Estimates, from a fitted model

For each compound: ML-estimated T_m [K]; ML-estimated shear modulus G [GPa]; ML-estimated Young modulus [GPa]; ML-estimated total thermal conductivity [W/(m K)]; ML-estimated Debye temperature [K]
CaPt4Sn2 1559, 35.9, 100, 12.0, 200
Pr0.05Ba0.95Co2Al9 1425, 62, 150, 47.8, 460
Pb2Pd7 1371, 46.7, 130, 14.0, 240
Ag3In2YS6 1263, 19.8, 53, 0.56, 220
In2Mn5 1298, 44.7, 120, 6.8, 300
BeNaH3 667, 22.0, 51, 5.4, 590
MnTa6K8O21 1611, 59, 150, 2.84, 410
MnRu2S5 1440, 66, 160, 6.0, 390